Estimates for ideal, clean interfaces

Within estimated r2SCAN+rVV10, RuAl(100) (Pm-3m) on a SrS<sub>2</sub>(112) (I4/mcm) substrate (remark: this method failed a lab check: work of separation) is found to have a W<sub>sep</sub> of 3.19 J/m².

Within estimated r2SCAN+rVV10, MoSi<sub>2</sub>(110) (I4/mmm) on a Cd(0001) (P6<sub>3</sub>/mmc) substrate is found to have a W<sub>sep</sub> of 1.59 J/m².

Within estimated r2SCAN+rVV10, NiSb<sub>2</sub>(101) (Pnnm) on a Nb<sub>2</sub>C(100) (Pnma) substrate is found to have a W<sub>sep</sub> of 2.5 J/m².

Mo(100) (Im-3m) on a Ni<sub>3</sub>B(010) (Pnma) substrate was studied in estimated r2SCAN+rVV10, where its W<sub>sep</sub> equals 5.27 J/m².

Within estimated r2SCAN+rVV10, ZrTe<sub>3</sub>(001) (P2<sub>1</sub>/m) on a KLaO<sub>2</sub>(0001) (R-3m) substrate (remark: this method failed a lab check: work of separation) is found to have a W<sub>sep</sub> of 0.35 J/m².

Within estimated r2SCAN+rVV10, Ta(110) (Im-3m) on a BaAg<sub>2</sub>(121) (Imma) substrate is found to have a W<sub>sep</sub> of 2.02 J/m².

the interface between CuZn(110) and Li-ended LiAlO<sub>2</sub>(101) (γ-LiAlO2 structure) was studied in estimated r2SCAN+rVV10 (remark: this method failed a lab check: a work of adhesion's change between two substrates), where its W<sub>sep</sub> equals 0.69 J/m².

TiGa<sub>3</sub>(112) (I4/mmm) on a NbRh<sub>3</sub>(110) (Pm-3m) substrate was studied in estimated r2SCAN+rVV10, where its W<sub>sep</sub> equals 4.13 J/m².

Within estimated r2SCAN+rVV10, Ta(111) (Im-3m) on an InGaP<sub>2</sub>(100) (P-4m2) [zincblende (110)] substrate (remark: this method failed a lab check: work of separation) is found to have a W<sub>sep</sub> of 3.55 J/m².

Within estimated r2SCAN+rVV10, I41/amd Sn(100) on Cmce Ga(111) is found to have a W<sub>sep</sub> of 1.2 J/m².

Pnma PdGe(111) on Fm-3m Ac(111) was studied in estimated r2SCAN+rVV10, where its W<sub>sep</sub> equals 2.7 J/m².

I41md TaAs(101) on F-43m CdSe(110) was studied in estimated r2SCAN+rVV10 (remark: this method failed a lab check: work of separation), where its W<sub>sep</sub> equals 1.59 J/m².